Machine-learned estimates follow: all values approximate what the named method would give, and none is a calculation or measurement. Some random noise has been added.

For the Ga(010)/CoSi(001) (FeSi structure) junction incorporating an amount of F equivalent to 1 ML (remark: this method has passed no lab check, and failed one on pairs that react), we find the ML-r2SCAN+rVV10 relaxed separation work to be 1.6 J/m2.
The ML-r2SCAN data give the segregation energy per dopant atom for B substituting for Ge at an interface site in the Na/Ge(111) stack (remark: an idealized interface) as -0.06 eV.
In the ML-r2SCAN description of P substituting for Si at the interface that Si(111) forms with Re (remark: an idealized interface), the interface segregation energy is -1.2 eV.
Result for a single S interstitial at the buried interface of NiGe-covered SiGe(001) (remark: an idealized interface), ML-r2SCAN level, minimum segregation energy (interface minus semiconductor interior, at the most favourable site): -2.74 eV.
Q: What is the ML-r2SCAN bulk-to-interface segregation energy for an interstitial Li atom at the interface between amorphous La0.6Al0.4O1.5 and Ge(001) (remark: an idealized interface; a learned potential made the glass)? A: -2.7 eV.
For a substitutional Zn atom at the Ge(001) face beneath a layer of amorphous Al2Si2O7 (remark: an idealized interface; a learned potential made the glass), ML-r2SCAN gives the best-site segregation energy (interface minus semiconductor interior) as about -1.2 eV.
The interface segregation energy (referenced to the dopant inside the semiconductor, negative if the best interface site attracts it) obtained with ML-r2SCAN for interstitial Nb at the interface between ScPt3 and Si(001) (remark: an idealized interface) is -2.4 eV.
The entry for the first-neighbour pair formed by a single Sr atom replacing C and Be on the C sublattice in diamond records the ML-HSE06 binding energy (drop in energy from two distant neutral defects to one neutral pair) as 5.2 eV.
With the ML-HSE06 functional, the binding energy (cost of moving the two defects far apart, all species neutral) for a single W interstitial adjacent to one Li atom in place of a host Zr atom in ZrO2 (P21/c) works out to 9.21 eV.
For the total binding energy of the vacancy-dopant cluster N3SV in silicon (remark: all defects neutral), ML-HSE06 yields about 10.6 eV.
Evaluating the binding energy (drop in energy from two distant neutral defects to one neutral pair) for a substitutional Zr atom adjacent to Sb on a host lattice site in C (Fd-3m) with ML-HSE06 gives about 0.55 eV.
Next is interstitial Mn at the Si(111) face beneath a layer of Lu3Si5 (remark: an idealized interface), where ML-r2SCAN puts the segregation energy (final minus initial energy as the dopant leaves the semiconductor interior for the best interface site) at -1.2 eV.
Next is the 1NN complex of substitutional Cr on the Ge site with one Co atom in an interstitial position in SiGe, where ML-HSE06 puts the neutral complex binding energy at 2.04 eV.
Question: For one Ag atom in an interstitial position at the TiOs/Si(111) interface (remark: an idealized interface), what is the segregation energy in ML-r2SCAN? Answer: -2.16 eV.
System: one Ni atom in an interstitial position at the plane of contact between Li and Si(111) (remark: an idealized interface); functional: ML-r2SCAN; segregation energy (best interface site versus semiconductor bulk, negative values favour pile-up): about -0.6 eV.
ML-HSE06 puts the binding energy (energy released when two neutral defects form a neutral pair) for the Ga_B substitutional defect and an interstitial Al atom side by side in BN (P63/mmc) at about 2.59 eV.
